monoclinic AuAsTe (Cm, #8), (110) surface by ML-r2SCAN+rVV10 -> E_vac − EF 4.82 eV
orthorhombic TiTh2O6 (P212121, #19) by ML-r2SCAN+U -> formation enthalpy -3.86 eV/atom
BaCu2O3 (Pmmn), (100) surface, from the bulk band edges by ML-DFT-r2SCAN -> VBM depth below vacuum 3.94 eV
Ba0.5Sr0.5TiO3/K0.5Ag0.5TaO3, (001) orientation, at the in-plane lattice constant of PbZr0.5Ti0.5O3 by an ML model of a dielectric-dependent hybrid+SOC (remark: this method failed a lab check) -> electron barrier from Ba0.5Sr0.5TiO3 into K0.5Ag0.5TaO3 0.20 eV
amorphous Sb74La26 oxide by an ML model of a learned potential -> mass per unit volume 4.95 g/cm3
orthorhombic BiGaCs (C2221, #20), (010) surface by ML-DFT-r2SCAN -> E_surf 0.16 J/m2
tetragonal Ga2La2SrO7 (I4/mmm, #139), (001) surface by ML-DFT-r2SCAN -> VBM depth below vacuum 4.53 eV
cubic Pb2Zr4N (Fd-3m, #227), (331) surface by ML-DFT-PBEsol -> E_surf 1.28 J/m2
Nd6ErTe8 (P1), (011) surface by ML-r2SCAN+rVV10 -> E_surf 0.68 J/m2
monoclinic ScAgSiSe4 (Pm, #6), (010) surface by an ML model of the study of adsorption in HSE06+D4 (starting from r2SCAN's structures) -> CO adsorption energy (HSE06+D4) -0.67 eV
Ta3Ge2 (P4/mbm), (221) surface by ML-DFT-r2SCAN -> E_vac − EF 4.33 eV
hexagonal Tc(0001)/tetragonal BaCu2O2(100) interface by ML-r2SCAN+rVV10 with HSE06 band edges (remark: this method failed a lab check) -> Schottky barrier height for electrons 0.83 eV
crystalline Ta3ZrN4 on amorphous Al2O3 by ML-DFT-r2SCAN (remark: a learned potential made the glass; this method failed a lab check) -> gate electrode EWF 4.69 eV
InAs0.875Sb0.125/In0.3125Ga0.6875As0.3125Sb0.6875, (001) orientation, at the in-plane lattice constant of InAs by ML-HSE06+SOC (remark: this method failed a lab check) -> hole barrier from InAs0.875Sb0.125 into In0.3125Ga0.6875As0.3125Sb0.6875 -0.33 eV
orthorhombic PtCoB (Fmmm, #69), (010) surface by ML-DFT-r2SCAN -> E_vac − EF 5.20 eV
rhombohedral AlMnY2H12 (R3m, #160), (10-17) surface by ML-DFT-r2SCAN -> E_surf 0.60 J/m2
monoclinic ZrLi2Rb2S4 (C2/m, #12) by ML-r2SCAN and r2SCAN+rVV10 -> ion-clamped dielectric constant 4.82
cubic NaF(100)/scheelite ZrGeO4(001) heterostructure by ML-r2SCAN+rVV10 with HSE06 band edges -> hole barrier from NaF into ZrGeO4 -1.51 eV
HfN on β-Ga2O3(010) by ML-DFT-r2SCAN -> specific interface energy γi -0.57 J/m2
hexagonal LaSeF(10-10) deposited on tetragonal CdZnTe2(100) [zincblende (110)] by ML-r2SCAN+rVV10 (remark: this method failed a lab check) -> W_sep 0.34 J/m2
amorphous SiMgAlOx (Si:Mg:Al = 59:27:14) by ML-DFT-r2SCAN (remark: a learned potential made the glass) -> static dielectric constant ε0 5.91
α-Co2Si(100)/tetragonal Cu2ZnSiTe4(001) interface by ML-r2SCAN+rVV10 with HSE06 band edges (remark: this method failed a lab check) -> Schottky barrier height for electrons 0.50 eV
amorphous Si17.5Zn16.3In4Al2O60.2 by ML-DFT-r2SCAN (remark: a learned potential made the glass) -> static dielectric constant ε0 8.2
orthorhombic La2PtEu (Cmcm, #63), (112) surface by ML-DFT-r2SCAN -> E_vac − EF 2.79 eV